Learned estimates of DFT results for materials that may not exist (not simulated directly):

ML-r2SCAN+rVV10 with HSE06 band edges run on CaTiO₃(010)/trigonal SiO₂(10-10) stack, coincidence cell 2 finished: valence offset (film less substrate) = 1.18 eV
ML-r2SCAN+rVV10 run on Ce₃Pt₃Bi₄ (space group I-43d) finished: shear modulus = 34.6 GPa
ML-HSE06 with spin–orbit coupling run on Hg₀.₃₁₂₅Zn₀.₆₈₇₅S₀.₆₂₅Se₀.₃₇₅/In₀.₅₆₂₅Al₀.₀₆₂₅Ga₀.₃₇₅As interface grown on InP(001) (remark: this method failed a lab check) finished: hole barrier from the first layer into the second = -0.67 eV
ML-r2SCAN+rVV10 run on C₉H₁₄S₂OTi (space group P2₁) finished: hole mass = 6.9 m_e
ML-r2SCAN+rVV10 run on amorphous H41Y37Nb22 at 2.169 g/cm³ (remark: a learned potential made the glass) finished: Young's modulus = 74 GPa
ML-DFT (r2SCAN) run on Rb₄Pd₂O(111) surface (space group P4/nmm) finished: work function = 1.82 eV
ML-r2SCAN+rVV10 run on Pm-3m PbTiO3(100) on I4/m Ti5Se4(110) (remark: this method failed a lab check) finished: work of separation = 1.47 J/m²
ML-DFT (r2SCAN) run on Sc₂InCuHg₂S₇(001) surface (space group I-42m) finished: ionization potential = 5.68 eV